Surrogate-model predictions

Fm-3m CaS(100) on P-3m1 Nd2O2S(0001); ML-predicted r²SCAN+rVV10; work of separation W$_{sep}$ 0.62 J m-2
Fm-3m TbTe(100) on P4/mmm TaRu(101); ML-predicted r²SCAN+rVV10; work of separation W$_{sep}$ 2.01 J m-2
Pd$_{16}$S$_{7}$(110) covered by ZrGe$_{2}$(001); ML-predicted r²SCAN+rVV10; work of separation W$_{sep}$ 2.92 J m-2
Ag(111) covered by Bi$_{2}$Ru$_{2}$O$_{7}$(111); ML-predicted r²SCAN+rVV10; work of separation W$_{sep}$ 1.15 J m-2
tetragonal K2PtCl4(001)/cubic BP(100) stack; ML-predicted r²SCAN+rVV10; work of separation W$_{sep}$ 0.32 J m-2
Sr$_{2}$Nb$_{2}$O$_{7}$(010) covered by BaNb$_{4}$O$_{6}$(001); ML-predicted r²SCAN+rVV10 (remark: this method failed a lab check: work of separation); work of separation W$_{sep}$ 1.15 J m-2
BAs(100) covered by TiC(100); ML-predicted r²SCAN+rVV10 (remark: this method failed a lab check: work of separation); work of separation W$_{sep}$ 1.91 J m-2
P63/mmc WSe2(0001) on Fm-3m CdO(100); ML-predicted r²SCAN+rVV10; work of separation W$_{sep}$ 0.49 J m-2
WSe$_{2}$(0001) covered by GaAs(100); ML-predicted r²SCAN+rVV10; work of separation W$_{sep}$ 0.34 J m-2
Cu$_{2}$SiSe$_{3}$(010) covered by MgGeP$_{2}$(110); ML-predicted r²SCAN+rVV10; work of separation W$_{sep}$ 1.62 J m-2
MgSiN$_{2}$(010) covered by FeSe$_{2}$(010); ML-predicted r²SCAN+rVV10; work of separation W$_{sep}$ 0.56 J m-2
P4/mbm V3B2(100) on Fm-3m Ir(100); ML-predicted r²SCAN+rVV10; work of separation W$_{sep}$ 6.17 J m-2
Pm-3m Sc3InN(110) on P-3m1 PtS2(0001); ML-predicted r²SCAN+rVV10 (remark: this method failed a lab check: work of separation); work of separation W$_{sep}$ 2.16 J m-2
Fm-3m Co2FeAl(100) on P4/mmm FeNi(001); ML-predicted r²SCAN+rVV10; work of separation W$_{sep}$ 4.91 J m-2